Surrogate-model predictions

compound & space group & system & theory & result \\
\hline
h-BN & P6₃/mmc, #194 & Ag-vacancy pair (AgB–VN) & estimated HSE06 & binding energy (positive if they attract) (Ag_B(0) + v_N(+1) → Ag_B–v_N(+1)) 4.62 eV \\
zinc-blende GaAs & - & Ge-Sn pair (GeGa–SnGa) & ML-HSE06 & binding energy (positive if they attract) (Ge_Ga(+1) + Sn_Ga(+1) → Ge_Ga–Sn_Ga(+2)) -0.28 eV \\
diamond-cubic Ge & - & Zn-N pair (Zn(Ge)–Nᵢ) & estimated HSE06 & binding energy (positive if they attract) (Fermi level at the valence band's top) 1.08 eV \\
ordered Hf₀.₅Zr₀.₅O₂ & Pc, #7 & F-Se pair (FO–SeO), long-range-ordered alloy & ML-HSE06 & binding energy (positive if they attract) (F_O(+1) + Se_O(+4) → F_O–Se_O(+5)) -0.36 eV \\
bixbyite Y₂O₃ & - & S-Si pair (SO–SiY) & ML-estimated HSE06 & binding energy (positive if they attract) (S_O(0) + Si_Y(-1) → S_O–Si_Y(-1)) 1.24 eV \\
zinc-blende GaP & F4̄3m, #216 & Ba-Mg pair (BaGa–MgGa) & estimated HSE06 & binding energy (positive if they attract) (Ba_Ga(+1) + Mg_Ga(-1) → Ba_Ga–Mg_Ga(0)) 0.53 eV \\
4H-SiC & - & F-Mg pair (FC–MgSi) & estimated HSE06 & binding energy (positive if they attract) (F_C(+1) + Mg_Si(-1) → F_C–Mg_Si(0)) 3.57 eV \\
ceria (CeO2) & Fm-3m & Al on Ce's site next to N on O's site & ML-HSE06 & binding energy (positive if they attract) (Al_Ce(-1) + N_O(-1) → Al_Ce–N_O(-2)) 0.18 eV \\
monoclinic Ga₂O₃ & - & Mo-Sn pair (MoGa–SnGa) & ML-HSE06 & binding energy (positive if they attract) (Fermi level at the conduction band's bottom) -0.03 eV \\
wurtzite GaN & P63mc & Zn on Ga's site next to interstitial O & surrogate HSE06 & binding energy (positive if they attract) (between neutral defects) 1.07 eV \\
rhombohedral AlLaO₃ & R3̄c, #167 & P-vacancy pair (PO–VO) & ML-predicted HSE06 & binding energy (positive if they attract) (between neutral defects) 2.19 eV \\
zinc-blende ZnSe & - & Cl-Cu pair (ClSe–CuZn) & ML-HSE06 & binding energy (positive if they attract) (Cl_Se(+1) + Cu_Zn(-1) → Cl_Se–Cu_Zn(0)) 0.74 eV \\